Estimated by a model fitted to DFT

## CoAl(110) on top of Mo-terminated Mo3Si(110)
surrogate r2SCAN+rVV10 results
remark: this method has passed no lab check, and failed one on pairs that react
work of separation: 4.49 J m⁻²

## I4/mmm NbGa3(001) on Pca21 CoAsS(010)
surrogate r2SCAN+rVV10 results
remark: this method failed a lab check: work of separation
work of separation: 2.24 J m⁻²

## orthorhombic Ti9Se2(010)/body-centered cubic V(100) stack
surrogate r2SCAN+rVV10 results
work of separation: 3.34 J m⁻²

## cubic HfRu(100)/hexagonal WSe2(0001) stack
surrogate r2SCAN+rVV10 results
remark: this method failed a lab check: work of separation
work of separation: 1.51 J m⁻²